Rough figures, taken from calculations and perturbed at random

zinc-blende BAs, Be-on-B substitution immediately neighbouring the As_B substitutional defect by approximate HSE06 => binding energy of the +1 complex 1.07 eV
bulk 2H-MoS2, N_S-Ti_Mo complex by approximate HSE06 => binding energy associated with N_S(-1) + Ti_Mo(-1) → N_S–Ti_Mo(-2) -0.05 eV
SiGe, ordered as zinc blende (the real alloy is random), vacancy of Ge next to a vacancy of Ge by approximate HSE06 (remark: v_Ge–v_Ge(0) can rearrange into a lower defect; v_Ge(0) can rearrange into a lower defect) => binding energy (attraction positive) for v_Ge(0) + v_Ge(0) → v_Ge–v_Ge(0) 1.58 eV
HfZrO4 (Pc), Sr substituting for Hf in the first coordination shell of Sr occupying one Hf site, an ordered alloy by approximate HSE06 (remark: the host may rearrange around Sr_Hf–Sr_Hf(+1); a lower state of Sr_Hf–Sr_Hf(+1) may be missing; the host may rearrange around Sr_Hf–Sr_Hf(0)) => (+1/0) level measured from the valence band maximum 0.72 eV
β-Ga2O3 (C2/m), Al on Ga's site next to interstitial Li by approximate HSE06 => binding energy (positive if they attract) (Al_Ga(0) + Li_i(+1) → Al_Ga–Li_i(+1)) 0.06 eV
bixbyite Y2O3, N on O's site next to a vacancy of Y by approximate HSE06 => fixed-charge binding energy for N_O(+2) + v_Y(-1) → N_O–v_Y(+1) 5.25 eV
β-Si3N4 (P63/m), nearest-neighbour configuration of Ge substituting for Si and one Si atom in place of a host N atom by approximate HSE06 (remark: Ge_Si–Si_N can rearrange into a lower defect) => +3/+2 level relative to the VBM 0.52 eV
diamond cubic Si (Fd-3m), 1NN complex of a single Ga atom replacing Si with a vacancy on the Si sublattice by approximate HSE06 => energy lowering upon pairing, Ga_Si(-1) + v_Si(0) → Ga_Si–v_Si(-1) 0.93 eV